ML-DFT (r2SCAN) gives GeMo2O6 in #60 a bulk modulus of 251 GPa. ML-r²SCAN+rVV10 predicts that non-crystalline HZO (Hf:Zr = 86:14) (remark: a learned potential made the glass) has a Young's modulus of 151 GPa. an ML model of a learned potential gives non-crystalline Se-Ga-Ge (38 at.% Ga and 9 at.% Ge, balance Se) a density of 4.59 g/cm³. ML-DFT (r2SCAN) predicts that KNi6BiO2 in #65 has a bulk modulus of 87 GPa. ML-DFT (r2SCAN) gives the (010) surface of Zr2Ti3Ge4 in #62 a work function of 4.85 eV. ML-DFT (r2SCAN) predicts that a TaNi3 contact on CdSe (000-1) has an interface energy of 1.09 J/m². ML-r²SCAN with HSE06 band edges predicts that PtSn2 on InGaP2(001) (remark: this method failed a lab check) has an electron barrier of 0.98 eV. ML-r²SCAN with HSE06 band edges gives a MgPd contact on diamond (110) (remark: this method failed a lab check) an electron barrier of 4.04 eV. ML-DFT (r2SCAN) gives Hf3CoIrZnInSb2 in #6 a predicted band gap of 0.00 eV. ML-r²SCAN+rVV10 with HSE06 band edges predicts that Sn on Ge's site in Sn2GeO6 in P212121 (remark: further charges may be stable) has a transition level above valence band (+1/0) of 0.52 eV. ML-DFT (r2SCAN) gives TiMn2Ga4 in #139 a shear modulus of 65 GPa. ML-DFT (r2SCAN) predicts that Zr2Si on AlGaAs2(001) has an interface energy of 0.25 J/m².